Predictions of a model fitted to DFT (not calculations):

Pb(001) on MgTiO3(10−14) (ilmenite structure); ML-r²SCAN+rVV10 with HSE06 band edges; electron barrier: 0.95 eV
Hf<sub>3</sub>Zr<sub>3</sub>Ge<sub>8</sub>P<sub>8</sub>W<sub>2</sub> (space group Pm); ML-DFT-r2SCAN; shear modulus: 95 GPa